Estimates, from a fitted model

# ML-estimated elastic constant C12 [GPa]; ML-estimated Debye temperature [K]; ML-estimated formation enthalpy per atom [eV atom⁻¹]; ML-estimated thermal conductivity [W/m·K]
W5GeS2 | 146 274 -0.19 7.8
ScAgTe2 | 39.2 184 -0.92 1.00
MgP2 | 38.1 412 -0.53 7.2
P63/mmc HoTi | 43.2 231 -0.04 13.3
Hg1.6682Cd0.0169In2.21S5 | 56 192 -0.56 1.40
Mg5SiB2 | 34.7 556 -0.15 33.9
Mg0.52Fe0.48O | 106 631 -2.32 8.0
Al0.8Co6.32W0.792Mo0.088 | 166 460 -0.09 19.3
WNbIr | 191 335 -0.28 11.7
AlNi3P6HO20 | 48.2 582 -2.28 3.67
TmNaF4 | 44.0 358 -3.99 4.01
MoLaV (#229) | 55 205 0.07 6.2
GeIr3 | 221 276 -0.18 6.0
NiY2O4 | 112 443 -3.10 3.62
Ar0.6Yb0.4 (#225) | 7.2 126 -0.51 2.23
Fe0.82Mn0.18 | 112 443 0.01 32.1
Te3.1Sn0.9 | 14.2 151 -0.14 1.17
Cs4CaGaF9 | 20.2 235 -3.29 0.75
Cd3Se2Cl2 | 27.0 172 -0.94 0.87
SmTa3Mo18 | 159 358 -0.02 36.1
HfB14C3 | 121 966 -0.19 25.1
HLiSO4 | 20.6 374 -1.72 1.52
Ni2.84Pd0.2Al0.88Ta0.08 | 150 450 -0.42 21.6
LiNbSeO4 | 30.5 365 -2.08 1.67
Pt0.9Fe0.1 | 197 254 -0.09 33.0
SbP | 27.3 253 -0.04 9.2
Ag0.99Au0.01 | 92 224 0.00 418
Cd2Sn | 36.7 176 -0.01 37.8
Si0.7Ni0.3 (#225) | 125 495 -0.29 54
Mo0.55Ru0.45 | 220 417 -0.01 23.7
Dy2Zr2O7 | 105 517 -3.83 1.94
Pb0.94In0.06 | 37.2 101 -0.01 15.0